Machine-learning estimates, not calculations

- zinc-blende SiGe (F-43m), Sn_Ge-Be_i pair, an ordered alloy: estimated HSE06 (remark: shallow levels aren't counted) energy of the +2/0 transition below the conduction band bottom 0.77 eV